Machine-learning estimates, not calculations

1. cubic CsPbBr<sub>3</sub>(110)/cubic SnF<sub>3</sub>(110): ML-r2SCAN+rVV10 work of interfacial separation 0.37 J/m^2
2. cubic YZn(100)/monoclinic HfZrO<sub>4</sub>(001) [ferroelectric hafnia (100)]: ML-r2SCAN+rVV10 (remark: this method failed a lab check: work of separation) work of interfacial separation 3.04 J/m^2
3. orthorhombic Ga(100)/hexagonal Ru<sub>7</sub>B<sub>3</sub>(0001): ML-r2SCAN+rVV10 work of interfacial separation 4.04 J/m^2
4. Pmmn CuTe(001) on Pnma TlAgTe(101): ML-r2SCAN+rVV10 (remark: this method failed a lab check: work of separation) work of interfacial separation 0.31 J/m^2
5. rhombohedral Ca<sub>2</sub>PI(10-14)/cubic MgO(100): ML-r2SCAN+rVV10 work of interfacial separation 0.48 J/m^2
6. hexagonal Zr<sub>5</sub>Si<sub>3</sub>(10-10)/cubic SrTl(100): ML-r2SCAN+rVV10 work of interfacial separation 2.37 J/m^2
7. orthorhombic Rh<sub>2</sub>O<sub>3</sub>(001)/tetragonal CaGeN<sub>2</sub>(100): ML-r2SCAN+rVV10 work of interfacial separation 3.81 J/m^2
8. tetragonal TaO<sub>2</sub>(100)/cubic PbS(100): ML-r2SCAN+rVV10 (remark: this method failed a lab check: work of separation) work of interfacial separation 0.48 J/m^2
9. rhombohedral Ba<sub>3</sub>V<sub>2</sub>O<sub>8</sub>(0001)/rhombohedral Al<sub>4</sub>C<sub>3</sub>(0001): ML-r2SCAN+rVV10 work of interfacial separation 0.58 J/m^2
10. cubic FeCo(110)/tetragonal CoSn<sub>2</sub>(100): ML-r2SCAN+rVV10 work of interfacial separation 2.37 J/m^2
11. Mo-terminated SrMoO<sub>3</sub>(001)–TiAl(101) interface: ML-r2SCAN+rVV10 (remark: this method has passed no lab check, and failed one on pairs that react) work of separation (WoS) 3.07 J/m^2
12. tetragonal CuAlTe<sub>2</sub>(110)/cubic BaSnO<sub>3</sub>(110): ML-r2SCAN+rVV10 work of interfacial separation 1.66 J/m^2
13. cubic LaNi<sub>2</sub>(110)/rhombohedral Ca<sub>2</sub>PI(10-14): ML-r2SCAN+rVV10 (remark: this method failed a lab check: work of separation) work of interfacial separation 1 J/m^2
14. TiO2-terminated SrTiO<sub>3</sub>(001)–Zn(0001) interface: ML-r2SCAN+rVV10 (remark: this method failed a lab check: a work of adhesion's change between two substrates) work of separation (WoS) 0.69 J/m^2
15. CaO(110)–Na(110) interface: ML-r2SCAN+rVV10 (remark: this method failed a lab check: a work of adhesion's change between two substrates) work of separation (WoS) 0.84 J/m^2
16. cubic Cu(110)/cubic ZnSe<sub>2</sub>(110): ML-r2SCAN+rVV10 (remark: this method failed a lab check: work of separation) work of interfacial separation 1.93 J/m^2